Estimates for ideal, clean interfaces

ML-predicted r2SCAN+rVV10 gives Pmmn TaNi3(100) on I-42d SiO2(101) (remark: this method failed a lab check: work of separation) a work of separation (WoS) of 2.4 J m⁻².

ML-predicted r2SCAN+rVV10 predicts that BeTe(110) with a V3Ge(110) overlayer (remark: this method failed a lab check: work of separation) has a work of separation (WoS) of 2.4 J m⁻².

ML-predicted r2SCAN+rVV10 gives R-3m PdCoO2(0001) on R-3m RbPrSe2(10-14) (remark: this method failed a lab check: work of separation) a work of separation (WoS) of 1.9 J m⁻².

ML-predicted r2SCAN+rVV10 predicts that Sr3P4(110) with a Zr(10-11) overlayer (remark: this method failed a lab check: work of separation) has a work of separation (WoS) of 2.4 J m⁻².